Estimates, from a fitted model

For each compound: ML-estimated highest optical phonon frequency [wavenumbers]; ML-estimated Debye characteristic temperature [K]; ML-estimated atomic volume [Å³/atom]; ML-estimated linear thermal expansion coefficient [10⁻⁶/K]; ML-estimated enthalpy of formation [eV/at.]
CsNd2Rh = 171 98.7 40.0 23 -0.33
tribasic sodium phosphate = 1090 481 12.43 22 -2.51
Ag2As2Sn = 203 185 21.3 19 -0.02
AsSiZr = 349 470 17.81 10 -0.91
GdGa2.6Al0.4B4O12 = 1344 587 9.52 6.9 -2.78
Ca2CdMoO6 = 778 442 12.69 12 -2.51
Sn0.5Al0.5O2 = 822 657 10.38 4.7 -2.51
Ba3Zn2Ni4As6 = 235 259 21.2 15 -0.73
Nd5SCl3O5 = 538 323 18.36 13 -3.48
Hg3O10Rb2S3 = 1080 198 17.38 24 -1.39
LiErS2 = 320 313 20.3 16 -2.10
BaCuS6Se2 = 444 213 24.6 17 -0.56
LiO9SbSi3 = 1131 570 12.08 5.9 -2.65
trigonal C2Co2Ni (P-3m1, #164) = 798 499 8.92 10 0.11
F6IRb = 569 174 17.06 37 -1.94
Al2As2KLiO9 = 1031 440 13.48 13 -2.41